ML-HSE gives Ra$_4$Zn$_2$Sn$_3$Ru$_6$O$_{24}$ (space group C2/c, no. 15) an optical dielectric constant of 5.31.
ML-r2SCAN+rVV10 with HSE06 band edges predicts that F-43m CdS(110) on Pca21 ZrO2(100) has a valence band offset of CdS with respect to ZrO$_2$ of 1.84 eV.